Properties predicted by machine learning (not calculations):

We ran ML-DFT (r2SCAN) on K2CeSi3O9 (P63/m) and found that its formation energy per atom is -3.0 eV atom⁻¹.
We ran ML-DFT (r2SCAN) on Pr2Al2Ge (Immm) (remark: 4f levels left out) and found that its predicted band gap Eg is 0.0 eV.
When Sr2AlSbO6 (I4/m) (at 300 K) is calculated with ML-DFT (r2SCAN), the phonon thermal conductivity of the isotopically pure crystal is 5 W/mK.
We ran ML-hybrid DFT (HSE06) on Rb4Ta2(P2Se6)3 (C2/c) and found that its predicted band gap Eg is 1.9 eV.
We ran ML-HSE06 + spin-orbit coupling on InGaAs (In fraction 0.125)/InAlAs (In fraction 0.3125) on In0.75Al0.25As(001) (remark: this method failed a lab check) and found that its electron barrier from the first layer into the second layer is 0.7 eV.
We ran ML-DFT (r2SCAN) on a (11-22)-oriented surface of CrFe3 (P3m1) and found that its surface energy per unit area is 2.5 J/m^2.
When Ce2MgZr5N10 (Cm) (temperature: 300) is calculated with ML-DFT (r2SCAN), the isotropic average of the lattice thermal conductivity tensor at room temperature without isotopic disorder (phonon Boltzmann equation, r2SCAN meta-GGA) is 6 W/mK.
When amorphous SiO2/HfO2 with an oxide layer of 75% Cs and 25% Li is calculated with ML-DFT (r2SCAN) (remark: a learned potential made the glass; this method failed a lab check; the HfO2 is largely crystalline), the threshold voltage shift ΔVth is -2.05 V.